Estimates from a network trained on simulations for known or invented materials (not simulated directly).

ML-r2SCAN+rVV10 run on SiSbAs (Pbam) finished: mean lattice thermal conductivity with one isotope of each element at 300 K by the Boltzmann equation in r2SCAN = 11.1 W/(m K)
ML-r²SCAN run on Ra2ZrV4S10 (Pca2_1, #29) finished: mean lattice thermal conductivity with one isotope of each element at 300 K by the Boltzmann equation in r2SCAN = 1.34 W/(m K)
ML-r²SCAN run on Ag2Tm2GeS6 (C2/m, #12), at a temperature of 300 K finished: isotopically pure lattice thermal conductivity = 1.10 W/(m K)
ML-r²SCAN run on HfMnPb4O8 (P2_1, #4), at a temperature of 300 K finished: isotopically pure lattice thermal conductivity = 1.40 W/(m K)
ML-r2SCAN+rVV10 run on SrCa8P6 (R-3, #148), at a temperature of 300 K finished: isotopically pure lattice thermal conductivity = 2.62 W/(m K)
ML-r2SCAN+U run on Ba3Ni2O6 (R-3c), at 300 K finished: isotopically pure lattice thermal conductivity = 3.7 W/(m K)
ML-r²SCAN run on Sr2LaInF8 (I4/mmm) finished: mean lattice thermal conductivity with one isotope of each element at 300 K by the Boltzmann equation in r2SCAN = 1.74 W/(m K)
ML-r2SCAN+rVV10 run on MgIn10Se10S6 (C2/m, #12) finished: mean lattice thermal conductivity with one isotope of each element at 300 K by the Boltzmann equation in r2SCAN = 1.53 W/(m K)
ML-r²SCAN run on Ca3VN3 (Cmcm, #63), at a temperature of 300 K finished: isotopically pure lattice thermal conductivity = 8.0 W/(m K)
ML-r²SCAN run on La3(TeO6)(AlO3) (P63), at 300 K finished: isotopically pure lattice thermal conductivity = 3.3 W/(m K)
ML-r²SCAN run on Sm3GaO6 (Cmc2_1, #36), at a temperature of 300 K finished: isotopically pure lattice thermal conductivity = 5.3 W/(m K)
ML-r²SCAN run on RbBeAlP2 (P3m1, #156), temperature: 300 finished: mean lattice thermal conductivity with one isotope of each element at 300 K by the Boltzmann equation in r2SCAN = 6.7 W/(m K)
ML-r²SCAN run on Cd5OTe4 (I-4m2, #119) finished: mean lattice thermal conductivity with one isotope of each element at 300 K by the Boltzmann equation in r2SCAN = 1.76 W/(m K)
ML-r²SCAN run on NaScTi3O8 (P21/c), at 300 K finished: isotopically pure lattice thermal conductivity = 3.4 W/(m K)
ML-r2SCAN+rVV10 run on NaPtAsS2 (Pca2_1, #29) finished: mean lattice thermal conductivity with one isotope of each element at 300 K by the Boltzmann equation in r2SCAN = 2.68 W/(m K)
ML-r²SCAN run on MgAu2F12 (P-4m2, #115) finished: mean lattice thermal conductivity with one isotope of each element at 300 K by the Boltzmann equation in r2SCAN = 1.24 W/(m K)
ML-r²SCAN run on Ti3SiSn2Ge6Se18 (R3, #146), at a temperature of 300 K finished: isotopically pure lattice thermal conductivity = 1.06 W/(m K)
ML-r²SCAN run on Cd4InGaO7 (P6_3/mmc, #194), at a temperature of 300 K finished: isotopically pure lattice thermal conductivity = 10.4 W/(m K)
ML-r²SCAN run on CaBi2SiO6 (P2_1/m, #11) finished: mean lattice thermal conductivity with one isotope of each element at 300 K by the Boltzmann equation in r2SCAN = 1.84 W/(m K)
ML-r²SCAN run on K3Y3Sb4 (I-43d, #220), temperature: 300 finished: mean lattice thermal conductivity with one isotope of each element at 300 K by the Boltzmann equation in r2SCAN = 1.04 W/(m K)
ML-r2SCAN+U run on CrSnSiO6 (P4_2nm, #102), at a temperature of 300 K finished: isotopically pure lattice thermal conductivity = 14.8 W/(m K)
ML-r²SCAN run on YLaO3 (R-3c, #167), at a temperature of 300 K finished: isotopically pure lattice thermal conductivity = 2.33 W/(m K)
ML-r2SCAN+rVV10 run on Zn2Co3IrS8 (P-43m, #215), temperature: 300 finished: mean lattice thermal conductivity with one isotope of each element at 300 K by the Boltzmann equation in r2SCAN = 25.9 W/(m K)
ML-r2SCAN+rVV10 run on HoTlTe2 (Pm, #6), at a temperature of 300 K finished: isotopically pure lattice thermal conductivity = 0.98 W/(m K)